Estimated by a model fitted to DFT

* molybdenite (MoS2) (P63/mmc, #194), aluminum substituting for molybdenum complexed with phosphorus substituting for molybdenum: ML-estimated HSE06 binding energy (positive if they attract) (Al_Mo(-2) + P_Mo(-1) → Al_Mo–P_Mo(-3)) -0.3 eV
* C (Fd-3m), Ba on C's site next to Zn on C's site: ML-predicted HSE06 binding energy (positive if they attract) (Ba_C(0) + Zn_C(0) → Ba_C–Zn_C(0)) 6.95 eV
* GaN, rhenium substituting for gallium complexed with zirconium substituting for gallium: estimated HSE06 binding energy (positive if they attract) (Re_Ga(+2) + Zr_Ga(+1) → Re_Ga–Zr_Ga(+3)) -0.73 eV
* α-Al2O3 (R-3c, #167), lutetium substituting for aluminum complexed with silicon substituting for oxygen: surrogate HSE06 binding energy (positive if they attract) (Lu_Al(0) + Si_O(-2) → Lu_Al–Si_O(-2)) 0.49 eV
* m-HfO2, lutetium substituting for hafnium complexed with phosphorus substituting for hafnium: estimated HSE06 binding energy (positive if they attract) (between neutral defects) 4.27 eV
* wurtzite AlN (P63mc), As on N's site next to Na on Al's site: ML-predicted HSE06 binding energy (positive if they attract) (Fermi level at the conduction band's bottom) 0.02 eV
* BN (F-43m), Ge on B's site next to interstitial Cl: estimated HSE06 binding energy (positive if they attract) (Ge_B(+1) + Cl_i(+1) → Ge_B–Cl_i(+2)) -0.8 eV
* 4H-SiC, silver substituting for carbon complexed with a silicon-on-carbon antisite defect: surrogate HSE06 binding energy (positive if they attract) (between neutral defects) 0.7 eV